README: all listed values are machine-learned estimates of what the stated method would give and should not be cited as calculations or measurements. Some random noise has been added.

In the case of B on Zr's site next to interstitial Pt in monoclinic ZrO2 (P21/c), the binding energy (positive if they attract) (between neutral defects) from ML-predicted HSE is 5.5 eV.
For interstitial W at the interface of Re on Si(111) (remark: an idealized interface), the bulk-to-interface transfer energy (dopant energy at the best interface site minus that in the semiconductor) expected from ML-predicted r²SCAN is -2.7 eV.
Entry for Co on Si's site next to Mn on Si's site in diamond cubic Si (Fd-3m): ML-predicted HSE binding energy (positive if they attract) (between neutral defects) = 1.6 eV.
Evaluating the complex binding energy (isolated defects minus complex) for neutral pair from neutral constituents for Ag<sub>Cd</sub>-Nb<sub>i</sub> in cadmium(II) telluride (CdTe) with ML-predicted HSE gives about 1.9 eV.
If ML-predicted r²SCAN+rVV10 is used for TiAl(101) on baddeleyite-type HfO2(-111) with F impurities at 6.9e14 cm⁻² where the two meet (remark: this method failed a lab check: a work of adhesion's change between two substrates), the resulting impurity-modified work of separation is 0.99 J m-2.
The ML-predicted HSE binding energy (neutral defects, energy released on pairing) for the nickel-aluminum pair (Ni(Si)–Alᵢ) in silicon-I is 2.63 eV.
What does ML-predicted r²SCAN give for the interface segregation energy (lowest-energy interface site minus semiconductor bulk site) of the Pt3In/Si(110) interface with an interstitial Na atom (remark: an idealized interface)? -1.6 eV.
With ML-predicted r²SCAN, the impurity-modified work of separation for Au(001) bonded to Pd2Si(11-21) with F at a dose of 3.8e14 cm^-2 in between (remark: not checked against measurements) is 1.0 J m-2.
The ML-predicted r²SCAN number for the segregation energy (energy change on moving the dopant from inside the semiconductor to its most stable interface site) of one F atom in an interstitial position at the junction of amorphous Hf0.6Mg0.4O1.6 and Si(100) (remark: an idealized interface; a learned potential made the glass) is -1.9 eV.
The interface segregation energy (lowest-energy interface site minus semiconductor bulk site) for a single Ni interstitial sitting between the Pt2Ge film and the Si(111) surface (remark: an idealized interface), according to ML-predicted r²SCAN, is -1.3 eV.
Property: pair binding energy for neutral pair from neutral constituents (isolated defects minus complex); system: a vacancy neighboring interstitial Zr in elemental silicon-I; ML-predicted HSE value: 3.0 eV.
This section concerns TaSi2(10-11) coated with Au(111), with S at a dose of 4.5e14 cm^-2 at the boundary (remark: this method has passed no lab check, and failed one on pairs that react), whose relaxed work of adhesion in ML-predicted r²SCAN+rVV10 is 0.9 J m-2.
With exchange and correlation described by ML-predicted r²SCAN+rVV10, the relaxed film-substrate work of separation for the Ni(111)/MgGa2O4(001) boundary decorated with B at a coverage of 1/4 ML (remark: this method failed a lab check: a work of adhesion's change between two substrates) is 1.9 J m-2.
ML-predicted HSE | a single AsTe2V defect in silicon (Si) | full dissociation energy (cost of separating the cluster into a vacancy and individual dopants, all neutral) | 7.59 eV
The trap binding energy (last interstitial only, all species neutral, positive if trapped) for the defect in diamond cubic Si (Fd-3m) made by adding the Zr interstitial to a dopant-vacancy complex of composition Ga3V, according to ML-predicted HSE, is 1.6 eV.
We consider the Nb(110)/TiAl-terminated Ti3AlN(111) junction incorporating 7.4 Mn atoms per square nanometre (remark: not checked against measurements), for which the ML-predicted r²SCAN relaxed film-substrate work of separation is 3.9 J m-2.
The entry for a film of Ir(111) on KCl(001) with O at a dose of 1.1e15 cm^-2 at the interface (remark: this method failed a lab check: a work of adhesion's change between two substrates) records the ML-predicted r²SCAN+rVV10 interfacial work of separation (both surfaces relaxed, impurity retained by the one that binds it more strongly) as 0.3 J m-2.
In the ML-predicted HSE description of an Ag_Ge-Cu_Ge pair in Ge, the binding energy (positive if bound) for neutral pair from neutral constituents is 0.5 eV.
